Learned estimates of DFT results for real and hypothetical materials.

With ML-r²SCAN+rVV10, we obtain for Sb(0001) deposited on α-MoB-type MoB(110) (remark: this method failed a lab check) a work of separation W_sep of 1.25 J m⁻².

Calculations on Pt3Sn(111) deposited on Hf-terminated aluminium diboride-type HfB2(0001) with ML-r²SCAN+rVV10 (remark: this method failed a lab check) yield a work of separation W_sep of 5.03 J m⁻².

With ML-r²SCAN+rVV10, we obtain for Au(001) deposited on rock salt-type ZrC(001) (remark: this method failed a lab check) a work of separation W_sep of 2.20 J m⁻².

With ML-r²SCAN+rVV10, we obtain for Zn(0001) on GeO2(101) (rutile structure) (remark: this method failed a lab check) a work of separation W_sep of 0.80 J m⁻².

With ML-r²SCAN+rVV10, we obtain for Ni(111) deposited on B-terminated aluminium diboride-type VB2(0001) (remark: this method failed a lab check) a work of separation W_sep of 4.63 J m⁻².

Calculations on Zn(0001) deposited on C40-type VSi2(0001) with ML-r²SCAN+rVV10 (remark: this method failed a lab check) yield a work of separation W_sep of 1.98 J m⁻².

Calculations on Ba(110) deposited on α-MoB-type WB(112) with ML-r²SCAN+rVV10 (remark: this method failed a lab check) yield a work of separation W_sep of 2.05 J m⁻².

With ML-r²SCAN+rVV10, we obtain for Mo(110) deposited on bismite-type Bi2O3(010) (remark: this method failed a lab check) a work of separation W_sep of 1.88 J m⁻².

Calculations on Ta(110) on SnO2(100) (rutile structure) with ML-r²SCAN+rVV10 (remark: this method failed a lab check) yield a work of separation W_sep of 4.48 J m⁻².

Calculations on AgMg(110) deposited on rutile-type SnO2(101) with ML-r²SCAN+rVV10 (remark: this method failed a lab check) yield a work of separation W_sep of 2.25 J m⁻².

Calculations on Fe(110) deposited on scheelite-type HfGeO4(001) with ML-r²SCAN+rVV10 (remark: this method failed a lab check) yield a work of separation W_sep of 1.80 J m⁻².

Calculations on Ni(111) on WSi-ended W5Si3(110) (W5Si3 structure) with ML-r²SCAN+rVV10 (remark: this method failed a lab check) yield a work of separation W_sep of 4.81 J m⁻².

Calculations on Rh(111) deposited on V-terminated aluminium diboride-type VB2(0001) with ML-r²SCAN+rVV10 (remark: this method failed a lab check) yield a work of separation W_sep of 6.17 J m⁻².

With ML-r²SCAN+rVV10, we obtain for Ti(0001) deposited on TiSi2(111) (C49 type) (remark: this method failed a lab check) a work of separation W_sep of 4.20 J m⁻².

With ML-r²SCAN+rVV10, we obtain for K(110) on NiGe(011) (MnP structure) (remark: this method failed a lab check) a work of separation W_sep of 1.24 J m⁻².

Calculations on Au(001) deposited on Ti-terminated 312 MAX-type Ti3SiC2(0001) with ML-r²SCAN+rVV10 (remark: this method failed a lab check) yield a work of separation W_sep of 4.45 J m⁻².

Calculations on Pd(111) deposited on Ti-terminated 211 MAX-type Ti2SnC(0001) with ML-r²SCAN+rVV10 (remark: this method failed a lab check) yield a work of separation W_sep of 5.64 J m⁻².

Calculations on K(110) deposited on lithiophosphate-type Li3PO4(010) with ML-r²SCAN+rVV10 (remark: this method failed a lab check) yield a work of separation W_sep of 0.19 J m⁻².

With ML-r²SCAN+rVV10, we obtain for Ir(111) deposited on Zr-terminated 211 MAX-type Zr2SnC(0001) (remark: this method failed a lab check) a work of separation W_sep of 5.80 J m⁻².

With ML-r²SCAN+rVV10, we obtain for Al(001) deposited on Ti-terminated 312 MAX-type Ti3AlC2(0001) (remark: this method failed a lab check) a work of separation W_sep of 3.94 J m⁻².

With ML-r²SCAN+rVV10, we obtain for Pd(001) deposited on pseudobrookite-type Ta3N5(011) (remark: this method failed a lab check) a work of separation W_sep of 2.06 J m⁻².

Calculations on Ru(0001) deposited on fluorite-type CeO2(111) with ML-r²SCAN+rVV10 (remark: this method failed a lab check) yield a work of separation W_sep of 2.01 J m⁻².

With ML-r²SCAN+rVV10, we obtain for Na(110) deposited on zircon-type YVO4(100) (remark: this method failed a lab check) a work of separation W_sep of 0.76 J m⁻².

With ML-r²SCAN+rVV10, we obtain for W(110) on IrO2(101) (rutile structure) (remark: this method failed a lab check) a work of separation W_sep of 4.66 J m⁻².

With ML-r²SCAN+rVV10, we obtain for Cd(0001) deposited on Zr-terminated orthorhombic perovskite-type SrZrO3(101) (remark: this method failed a lab check) a work of separation W_sep of 0.69 J m⁻².

Calculations on Ga(010) deposited on N-terminated ε-Fe2N-type Ta2N(−12−11) with ML-r²SCAN+rVV10 (remark: this method failed a lab check) yield a work of separation W_sep of 2.45 J m⁻².

With ML-r²SCAN+rVV10, we obtain for Sb(0001) deposited on Co2Si-type Ni2Si(210) (remark: this method failed a lab check) a work of separation W_sep of 1.30 J m⁻².

With ML-r²SCAN+rVV10, we obtain for Pt(001) deposited on rock salt-type VC(001) (remark: this method failed a lab check) a work of separation W_sep of 3.25 J m⁻².

Calculations on Zr(0001) deposited on CuAl2-type Ta2Si(112) with ML-r²SCAN+rVV10 (remark: this method failed a lab check) yield a work of separation W_sep of 4.05 J m⁻².

Calculations on Bi(0001) on MoO2(−101) (tugarinovite structure) with ML-r²SCAN+rVV10 (remark: this method failed a lab check) yield a work of separation W_sep of 0.36 J m⁻².

With ML-r²SCAN+rVV10, we obtain for Pb(001) deposited on rhombohedral trifluoride-type AlF3(01−12) (remark: this method failed a lab check) a work of separation W_sep of 0.25 J m⁻².

Calculations on Co(0001) on CdF2(110) (fluorite structure) with ML-r²SCAN+rVV10 (remark: this method failed a lab check) yield a work of separation W_sep of 1.23 J m⁻².